Rough figures, taken from calculations and perturbed at random

- 4H-SiC, complex of P at a Si site and a Si vacancy: approximate HSE06 (remark: P_Si–v_Si can rearrange into a lower defect; v_Si can rearrange into a lower defect) defect-pair binding energy for P_Si(+1) + v_Si(-2) → P_Si–v_Si(-1) 1.46 eV
- monoclinic HfO2, Ca_Hf-La_Hf pair: approximate HSE06 (remark: the host may rearrange around Ca_Hf–La_Hf(0); the host may rearrange around Ca_Hf(0)) binding energy of the neutral pair 1 eV